formula	symmetry	system	functional	remark	result
Ca6Cd2Si3HgTe12	Pmn21, No. 31	-	ML-r²SCAN	-	Tr(κ_L)/3 of the isotopically pure material at 300 K (BTE, r2SCAN functional) 0.5 W/mK
GeS	I4/m, No. 87	-	ML-r2SCAN+rVV10	-	Tr(κ_L)/3 of the isotopically pure material at 300 K (BTE, r2SCAN functional) 4 W/mK
Y2InN3	P-3m1, No. 164	-	ML-r²SCAN	-	estimated energy gap 2.0 eV
P2S3 (201)	Pnma, No. 62	from the bulk band edges	ML-r2SCAN+rVV10	-	VBM depth below vacuum 5.6 eV
Zn3Al3N5 (111)	P2/m, No. 10	-	ML-r²SCAN	-	surface energy σ 1.5 J/m²
Ta2GaC(0001) [P63/mmc]/CaMg2Bi2(10-11) [P-3m1] junction	-	-	ML-r2SCAN+rVV10	this method failed a lab check	interface separation energy 1.9 J/m²
KAlSiO4	Pna21, No. 33	Al antisite on the Si site	ML-r2SCAN with HSE06 band edges	further charges may be stable	acceptor ionization energy (0/−1) 2.3 eV
amorphous Ir86W14 at 2.615 g/cm³	-	-	ML-r2SCAN+rVV10	a learned potential made the glass	Young's modulus E 243 GPa
BaCaSi2Te2S2O2 (210)	C2, No. 5	-	ML-r²SCAN	-	surface energy σ 0.4 J/m²
KNb5O13	Pbcm, No. 57	neutral O vacancy defect, under oxygen-rich conditions	ML-r²SCAN	-	energy of formation 4.7 eV
CrTiMnO6	P42nm, No. 102	-	ML-HSE	-	high-frequency relative permittivity 8
NaTaO2	R-3m	-	ML-r2SCAN+rVV10	-	bulk modulus 154 GPa
Lu2Sn2O7	P41212	Lu migration by the vacancy mechanism, charge: 3, path: the easiest	ML-r2SCAN on a learned potential's paths	-	migration barrier E_m 2.8 eV
NiSb on SiGe(110)	-	-	ML-r²SCAN	-	interfacial energy 0.7 J/m²
Hf0.9Sr0.1O1.358N0.361 glass	-	-	ML-r2SCAN+rVV10	a learned potential made the glass	ΔE_f -3.3 eV/atom
KYSe4	P1	-	ML-r²SCAN	-	bulk modulus 28 GPa
CaPt3Ag2	P6/mmm, No. 191	-	ML-r²SCAN	-	shear modulus 54 GPa
Tl impurity in Rh at T = 600 K	-	-	ML-r²SCAN	-	ΔG_seg (bulk → GB) -0.8 eV
Sc2Se2S	R-3m, No. 166	Sc vacancy (Vac_Sc) diffusion, ion charge: 3, path: the easiest	ML-HSE06 on a learned potential's paths	-	migration barrier E_m 1.3 eV
La2O2Se (001)	I4/mmm, No. 139	-	ML-r²SCAN	-	VBM depth below vacuum 6.3 eV
Rb2NaInF6	Fm-3m	-	ML-r2SCAN+rVV10	-	shear modulus 27 GPa
Si19Te6Se49S26 glass (at.%)	-	-	ML-r2SCAN+rVV10	a learned potential made the glass	ΔE_f -0.3 eV/atom
Ba6N3Po	P21/m	-	ML-HSE	-	estimated energy gap 0.0 eV
CdAu2Te2	C2/m	-	ML-HSE	-	estimated energy gap 0.7 eV
Pd3WO6	P-4c2, No. 116	-	ML-r2SCAN+U, with HSE06's ε∞	-	ε_s 12
Ti3Pt in contact with GaP(001)	-	-	ML-r²SCAN	-	interfacial energy -0.1 J/m²
Na7CN2	P-3m1, No. 164	neutral N vacancy defect, under nitrogen-rich conditions	ML-r²SCAN	-	energy of formation 2.2 eV
Mn3Ga(001) [I4/mmm] on a ZrO2(001) [P42/nmc] substrate	-	-	ML-r2SCAN+rVV10 with HSE06 band edges	this method failed a lab check	n-SBH 1.1 eV
fcc Cu	-	dilute-limit Mn incorporation	ML-r²SCAN	-	heat of solution ΔH_sol from the pure element 0.2 eV
TlCuVO4	Pna21, No. 33	-	ML-r2SCAN+U	-	valence-band hole effective mass 5 m_0
Ge46Sb23Se6S25 glass (at.%)	-	-	ML-r2SCAN+D3	a learned potential made the glass	estimated bandgap without tail states 1.2 eV
Cu2TiMo	Fm-3m, No. 225	-	ML-r²SCAN	-	shear modulus 43 GPa